Output of a DFT surrogate for possibly hypothetical materials:

orthorhombic Y2S3 (Fddd), (1 1 1) surface by ML-RPBE → E_ad of S using RPBE 0.11 eV
orthorhombic MoTi2As6 (Cmcm), (0 1 1) surface by an ML model of the study of adsorption in HSE06+D4 (starting from r2SCAN's structures) → OH adsorption energy (HSE06+D4) -0.68 eV
monoclinic Ta6Nb3Pt (P2_1/m), (0 0 1) surface by an ML model of the study of adsorption in HSE06 (starting from r2SCAN's structures) → CO adsorption energy (HSE06) -2.97 eV
orthorhombic BaTa2Sb (Cmcm), (0 4 1) surface by an ML model of the study of adsorption in HSE06 (starting from r2SCAN's structures) → CO adsorption energy (HSE06) -2.39 eV